# Surrogate-model predictions for possibly hypothetical materials

When WS2 monolayer on an Ag(110) electrode is calculated with ML-r2SCAN+rVV10, the energy per unit area to separate the interface into unrelaxed slabs is 0.70 J/m². When amorphous Zn52Ge29Y15Ga4 oxide is calculated with ML-r2SCAN (remark: a learned potential made the glass), the static k value is 12.5. We ran ML-HSE06 on BaTlBiTeSe2O8 (space group F-43m, #216) and found that its estimated band gap is 3.96 eV. We ran ML-r2SCAN on CaNi6Sn4 (space group P4/nmm) and found that its estimated band gap is 0.00 eV. We ran ML-r2SCAN on the CsMo4N5 (1 1 1) surface (space group P4/mmm, #123) and found that its O adsorption energy (r2SCAN) is -0.99 eV. We ran ML-r2SCAN+rVV10 on amorphous Sn50Ga27Mg23 oxide (remark: a learned potential made the glass) and found that its formation energy relative to the pure elements is -2.03 eV atom⁻¹. We ran ML-r2SCAN on the Ti–N antisite pair in Ti35N36 (space group P3m1, #156) (charge: 0) and found that its total energy change on exchanging the positions of two nearby atoms is 7.60 eV. We ran ML-r2SCAN with HSE06 band edges on Sc3RuC4/AlGaN2(0001) (remark: this method failed a lab check) and found that its n-type barrier height is 1.08 eV. When amorphous Si20B62N18 is calculated with ML-r2SCAN (remark: a learned potential made the glass), the mass density ρm is 3.96 g/cm3. We ran ML-r2SCAN+rVV10 on Cu(O2)2F2 (space group Pca21) and found that its ΔHf is -0.58 eV atom⁻¹. We ran ML-r2SCAN with HSE06's shift on amorphous As24P24Te52 (remark: a learned potential made the glass; this method failed a lab check) and found that its estimated Tauc gap is 0.62 eV. When Na5Li5SeSO10 (space group Cmce, #64) is calculated with ML-r2SCAN+U, the CBM effective mass is 0.70 m_0. We ran ML-r2SCAN+rVV10 with HSE06 band edges on F-43m ZnS(110) on Fm-3m SnF3(111) and found that its VBO (ZnS relative to SnF3) is 1.05 eV. When LuSbO2S (space group Pnma, #62) is calculated with ML-HSE06+D3, the ΔHf is -2.18 eV atom⁻¹. We ran ML-r2SCAN on amorphous Ge7Te11Se82 (remark: a learned potential made the glass) and found that its static k value is 10.7. We ran ML-r2SCAN+rVV10 on amorphous Hf63Al28Zr5La4 oxide (remark: a learned potential made the glass) and found that its formation energy relative to the pure elements is -3.61 eV atom⁻¹.